Keep in mind that the ML-estimated high-frequency dielectric constant of TbFeSe3 is 6.8.